# Predictions of a model fitted to DFT for known or invented materials

ML-r2SCAN run on monoclinic VTaTiO6 (space group Pc), (011) facet finished: surface energy = 1.15 J/m²
ML-r2SCAN run on Rh2PtGa (space group P4/mmm), (103) surface finished: adsorption energy of O by r2SCAN = 0.46 eV
ML-r2SCAN+rVV10 run on monoclinic ZrBa2S4 (space group P2_1/m), (001) facet, from the bulk band edges finished: ionization potential = 4.70 eV
ML-r2SCAN run on monoclinic InPd8P2 (space group C2/m) finished: plasma frequency = 4.22 eV
ML-r2SCAN run on amorphous Si–Y–O–N (20 at.% Si, 19.2 at.% Y, 44.3 at.% O and 16.4 at.% N) (remark: a learned potential made the glass) finished: formation energy = -2.83 eV/atom
ML-r2SCAN run on Mn15Ni16Ru (space group Fm-3m) finished: bulk modulus = 163 GPa
ML-r2SCAN+rVV10 run on RuAl(110) on MgCO3(10−14) (calcite structure) (remark: this method failed a lab check) finished: work of separation = 0.54 J/m²
ML-r2SCAN run on triclinic Ga3In2Sc6YSr3O21 (space group P-1) finished: hole mass = 3.7 m_e
ML-r2SCAN+rVV10 run on amorphous Hf46Ta29Sc18Zr7 oxide (remark: a learned potential made the glass) finished: density = 7.94 g/cm³
ML-HSE06 run on triclinic ordered CuGa1.5Al1.5Te0.5S4.5 (space group P1), F(S) center (remark: further charges may be stable) finished: transition level above valence band (+1/0) = 1.64 eV
ML-PBEsol run on tetragonal La4GeBi2 (space group I-42d), (103) facet finished: surface energy = 0.90 J/m²
ML-r2SCAN with HSE06's shift run on amorphous Sr–Si–O (28.2 at.% Sr, 14.5 at.% Si and 57.3 at.% O) (remark: a learned potential made the glass; this method failed a lab check) finished: predicted Tauc gap = 5.21 eV
ML-BEEF-vdW, on RPBE's structures run on TiGaSi (space group Cmcm), (010) surface finished: adsorption energy of HCOO by BEEF-vdW = -1.34 eV
ML-r2SCAN run on cubic Al2Ni21B6 (space group Fm-3m) finished: formation energy = -0.34 eV per atom
ML-r2SCAN run on tetragonal Zn6Au2Rh6Te (space group P-4m2) finished: shear modulus = 57 GPa
ML-r2SCAN run on Zn2Mg(BO3)2 (space group C2/c) finished: bulk modulus = 125 GPa